Approximate values: calculated results with some random noise added.

Using approximate HSE06, we find that the association energy (neutral pair from neutral constituents, isolated defects minus complex) for Si incorporated on the Hf sublattice neighboring Si incorporated on the Hf sublattice (Si<sub>Hf</sub>–Si<sub>Hf</sub>) in HfO<sub>2</sub> (Pca2<sub>1</sub>) is 1.19 eV.
We consider Li incorporated on the Zn sublattice neighboring a vacant Zn site (Li<sub>Zn</sub>–Va<sub>Zn</sub>) in zinc-blende ZnSe (remark: Li_Zn–v_Zn can rearrange into a lower defect), for which the approximate HSE06 association energy (neutral pair from neutral constituents, isolated defects minus complex) is 1.15 eV.
In approximate HSE06, the association energy (neutral pair from neutral constituents, isolated defects minus complex) associated with B incorporated on the Si sublattice neighboring a vacant O site (B<sub>Si</sub>–Va<sub>O</sub>) in sinoite (Si<sub>2</sub>N<sub>2</sub>O) is about 3.11 eV.
The entry for Hf incorporated on the In sublattice neighboring a vacant Ga site (Hf<sub>In</sub>–Va<sub>Ga</sub>) in InGaZnO<sub>4</sub> (P2/m, an ordered alloy) (remark: Hf_In–v_Ga can rearrange into a lower defect; the host may rearrange around v_Ga(0); v_Ga can rearrange into a lower defect) records the approximate HSE06 association energy (neutral pair from neutral constituents, isolated defects minus complex) as about 1.48 eV.
For Ti incorporated on the Si sublattice neighboring a vacant Si site (Ti<sub>Si</sub>–Va<sub>Si</sub>) in 4H-SiC (remark: Ti_Si–v_Si(0) can rearrange into a lower defect; Ti_Si–v_Si can rearrange into a lower defect; v_Si can rearrange into a lower defect), the association energy (neutral pair from neutral constituents, isolated defects minus complex) expected from approximate HSE06 is about 0.27 eV.
The approximate HSE06 prediction for the association energy (neutral pair from neutral constituents, isolated defects minus complex) of Al on C's site next to Be on C's site in C (Fd-3m) is 5.21 eV.
Turning to Ga on Zn's site next to N on O's site in wurtzite ZnO (P63mc), the approximate HSE06 association energy (neutral pair from neutral constituents, isolated defects minus complex) amounts to 2.6 eV.
When Al incorporated on the B sublattice neighboring a N-on-B antisite (Al<sub>B</sub>–N<sub>B</sub>) in hexagonal BN is treated with approximate HSE06, the association energy (neutral pair from neutral constituents, isolated defects minus complex) is about 0.41 eV.
Estimated association energy (neutral pair from neutral constituents, isolated defects minus complex) for Mg incorporated on the Zr sublattice neighboring Ta incorporated on the Zr sublattice (Mg<sub>Zr</sub>–Ta<sub>Zr</sub>) in monoclinic ZrO<sub>2</sub> (approximate HSE06): 3.03 eV.
